Rough figures, taken from calculations and perturbed at random

Crystal & Space group & System & Functional & Remark & Result \\
\hline
2H-WSe2 & - & Re(W) & approximate HSE & the donor level of Re_W is probably too deep & E(+1/0) - E_VBM 1.39 eV \\
hexagonal La2O3 & P-3m1 & N on O's site next to N on O's site & approximate HSE & N_O–N_O(+4) may not be converged; a level of N_O–N_O may be missing & E(+4/+3) - E_VBM 1.57 eV \\